Values estimated by a neural network for materials that may not exist (not first-principles results):

1. a-HfO2/PtSc interface, with 2 O/nm² at the interface: ML-r²SCAN (remark: a learned potential made the glass) rigid work of separation 3.72 J/m²
2. a-HfSiO4/Pd3Hf interface: ML-r²SCAN (remark: a learned potential made the glass) rigid work of separation 1.08 J/m²
3. a-Al2O3/crystalline HfTcC2 interface: ML-r²SCAN (remark: a learned potential made the glass) rigid work of separation 1.46 J/m²
4. NbRe on amorphous Al2O3 with 2 O/nm² between them: ML-r²SCAN (remark: a learned potential made the glass) rigid work of separation 2.61 J/m²
5. a-SiO2/crystalline NbTaC2 interface: ML-r²SCAN (remark: a learned potential made the glass) rigid work of separation 0.94 J/m²
6. a-SiO2/crystalline hafnium interface: ML-r²SCAN (remark: a learned potential made the glass) rigid work of separation 3.34 J/m²
7. a-HfSiO4/LuHf interface: ML-r²SCAN (remark: a learned potential made the glass) rigid work of separation 3.09 J/m²
8. a-ZrO2/HfPb interface, with 2 O/nm² at the interface: ML-r²SCAN (remark: a learned potential made the glass) rigid work of separation 3.01 J/m²